Surrogate-model predictions

Calculations on a hexagonal Ta2GaC (0001)/monoclinic ZnSiO3 (100) stack with surrogate r2SCAN+rVV10 (remark: this method failed a lab check: work of separation) yield a work of separation of 2.52 J/m².